According to ML-r2SCAN+rVV10 with HSE06 band edges, a calcium zirconate (010)/MgSe2(100) heterostructure has a valence band lineup (CaZrO3 measured from MgSe2) of -2.45 eV. According to ML-r2SCAN+rVV10 with HSE06 band edges, a hexagonal molybdenum disulfide (0001)/Zn3Mo2O9(001) heterostructure has a valence band lineup (MoS2 measured from Zn3Mo2O9) of 1.40 eV. At the ML-r2SCAN+rVV10 with HSE06 band edges level, a zinc selenide (110)/lanthanum scandate (001) heterostructure shows a valence band lineup (ZnSe measured from LaScO3) of 1.83 eV. According to ML-r2SCAN+rVV10 with HSE06 band edges, an aluminum antimonide (110)/calcium peroxide (001) heterostructure has a valence band lineup (AlSb measured from CaO2) of 1.80 eV. According to ML-r2SCAN+rVV10 with HSE06 band edges, I4/m Ba2CaWO6(001) on P-3m1 BaMg2P2(10-11) has a valence band lineup (Ba2CaWO6 measured from BaMg2P2) of -2.84 eV. According to ML-r2SCAN+rVV10 with HSE06 band edges, Fm-3m RbBr(100) on Fd-3m Lu2Sn2O7(110) has a valence band lineup (RbBr measured from Lu2Sn2O7) of 0.08 eV. According to ML-r2SCAN+rVV10 with HSE06 band edges, a cadmium fluoride (111)/beryllium sulfide (111)B heterostructure has a valence band lineup (CdF2 measured from BeS) of -3.60 eV. According to ML-r2SCAN+rVV10 with HSE06 band edges, a barium zirconate (110)/Bi2Al4O9(100) heterostructure has a valence band lineup (BaZrO3 measured from Bi2Al4O9) of -0.22 eV. According to ML-r2SCAN+rVV10 with HSE06 band edges, a tetragonal lead titanate (210)/silver aluminum selenide (110) heterostructure, fit 2 has a valence band lineup (PbTiO3 measured from AgAlSe2) of -1.19 eV. At the ML-r2SCAN+rVV10 with HSE06 band edges level, a dicalcium silicide (011)/Bi2Se3O10(110) heterostructure shows a valence band lineup (Ca2Si measured from Bi2Se3O10) of 3.80 eV. At the ML-r2SCAN+rVV10 with HSE06 band edges level, a SrMg2As2(10-11)/zinc telluride (110) heterostructure shows a valence band lineup (SrMg2As2 measured from ZnTe) of 0.33 eV. According to ML-r2SCAN+rVV10 with HSE06 band edges, a niobium iron antimonide (110)/CdZnTe2(112) [zincblende (110)] heterostructure, fit 2 has a valence band lineup (NbFeSb measured from CdZnTe2) of 0.71 eV. At the ML-r2SCAN+rVV10 with HSE06 band edges level, an indium oxide (110)/Sr3GaN3(0001) heterostructure shows a valence band lineup (In2O3 measured from Sr3GaN3) of -1.78 eV. At the ML-r2SCAN+rVV10 with HSE06 band edges level, a cubic lanthanum oxide (110)/lutetium oxide (100) heterostructure shows a valence band lineup (La2O3 measured from Lu2O3) of 0.25 eV. According to ML-r2SCAN+rVV10 with HSE06 band edges, Fm-3m LiCl(100) on P21/c NdSe2(100) (remark: 4f levels left out) has a valence band lineup (LiCl measured from NdSe2) of -3.32 eV. At the ML-r2SCAN+rVV10 with HSE06 band edges level, Fm-3m RbF(100) on P4/nmm LuOI(001) shows a valence band lineup (RbF measured from LuOI) of -1.07 eV.